YCu2 on AlGaAs2(110) by ML-r2SCAN => interface energy -0.61 J/m^2
YTe on GaN (10-10) by ML-r2SCAN => interface energy 0.06 J/m^2
Er<sub>5</sub>Si<sub>3</sub> on Si (110) by ML-r2SCAN => interface energy 0.62 J/m^2
Hf<sub>2</sub>Au on AlP (001) by ML-r2SCAN => interface energy 0.55 J/m^2
ZrSi2 on GaSb(110) by ML-r2SCAN => interface energy 0.69 J/m^2
RuAl on c-BN (110) by ML-r2SCAN => interface energy 3.82 J/m^2
TiOs on AlGaAs2(110) by ML-r2SCAN => interface energy 1.25 J/m^2
ScSi on AlAs (110) by ML-r2SCAN => interface energy 0.06 J/m^2
Ti on Ga<sub>2</sub>AsSb (001) by ML-r2SCAN => interface energy -0.82 J/m^2
PdSn on AlGaN2(0001) by ML-r2SCAN => interface energy 1.70 J/m^2
IrGe on InGaAs<sub>2</sub> (110) by ML-r2SCAN => interface energy 0.86 J/m^2
VSb2 on CdZnTe2(110) by ML-r2SCAN => interface energy 0.75 J/m^2
WB on Si(001), with segregated Y by ML-r2SCAN => interface energy 1.27 J/m^2
RhSn<sub>2</sub> on Ge (111) by ML-r2SCAN => interface energy 0.64 J/m^2
FeSn on AlN (000-1) by ML-r2SCAN => interface energy 2.41 J/m^2
TaPt<sub>3</sub> on CdZnTe<sub>2</sub> (001) by ML-r2SCAN => interface energy 1.14 J/m^2
VPd<sub>2</sub> on BAs (110) by ML-r2SCAN => interface energy 0.88 J/m^2
Ti5Sn3 on InAlP2(110) by ML-r2SCAN => interface energy -0.18 J/m^2
PtIn<sub>2</sub> on α-Ga<sub>2</sub>O<sub>3</sub> (0001) by ML-r2SCAN => interface energy 1.39 J/m^2
HfW<sub>2</sub> on 6H-SiC (000-1) by ML-r2SCAN => interface energy 0.67 J/m^2
PtTe2 on ZnO(000-1) by ML-r2SCAN => interface energy 1.12 J/m^2
ZrRuSi on InGaAs<sub>2</sub> (001) by ML-r2SCAN => interface energy 0.58 J/m^2
Lu on ZnO(10-10) by ML-r2SCAN => interface energy -7.10 J/m^2
YRh<sub>2</sub> on Si (110), with Au segregated at the interface by ML-r2SCAN => interface energy -0.52 J/m^2